Estimates for ideal, clean interfaces

crystal, method, remark, interfacial work of separation [J/m^2]
hexagonal TaSi2 (10-10) deposited on CrB-type TaB (010), surrogate r2SCAN+rVV10, -, 4.69
Cmcm DyCl3(001) on P63/mmc WS2(0001), surrogate r2SCAN+rVV10, -, 0.19
C15 HfMo2 (110) deposited on cubic RbI (110), surrogate r2SCAN+rVV10, this method failed a lab check: work of separation, 0.76
Pb (001) on top of BaO-terminated BaSnO3 (001), surrogate r2SCAN+rVV10, this method failed a lab check: a work of adhesion's change between two substrates, 0.52